Approximate values: calculated results with some random noise added.

Our approximate r2SCAN meta-GGA estimate of the dopant segregation energy (interface minus Ge bulk) for C in place of Ge or Si at the interface of Ge on Si0.25Ge0.75(001) (0.79×10¹⁴ per cm²) (remark: the alloy is an ordered stand-in) is -0.10 eV.
The approximate HSE06 hybrid DFT result for the dopant segregation energy (interface minus Si bulk) of beryllium occupying Ge or Si lattice sites at the interface of Si0.5Ge0.5 on (111)-oriented silicon (at a coverage of 1.95 × 10¹⁴ atoms cm⁻²) (remark: the alloy is an ordered stand-in) is -0.7 eV.
The approximate HSE06 hybrid DFT prediction for the dopant segregation energy (interface minus Si bulk) of Se in place of Ge or Si at the interface of Ge on Si(111) (1.95×10¹⁴ per cm²) is 0.0 eV.
Our approximate HSE06 hybrid DFT estimate of the impurity segregation energy (interface minus bulk In0.25Ga0.75As) for Be in place of Ga or In at the interface of In0.25Ga0.75As on GaAs(001) (1.56×10¹⁴ per cm²) is 0.03 eV.
Q: What is the approximate r2SCAN meta-GGA impurity segregation energy (interface minus bulk In0.5Ga0.5P) for B in place of Al, Ga or In at the interface of In0.5Al0.5P on In0.5Ga0.5P(001) (0.78×10¹⁴ per cm²)? A: 0.00 eV.
Based on approximate r2SCAN meta-GGA, the dopant segregation energy (interface minus Ge bulk) for substitutional B on the Ge site at the GaAs/Ge(001) interface (at a coverage of 0.78 × 10¹⁴ atoms cm⁻²) is estimated at about -0.09 eV.
If approximate HSE06 hybrid DFT is used for Zn_Ge or Zn_Si at the Ge/Si(001) interface (at a coverage of 1.69 × 10¹⁴ atoms cm⁻²), the resulting dopant segregation energy (interface minus Si bulk) is -0.9 eV.
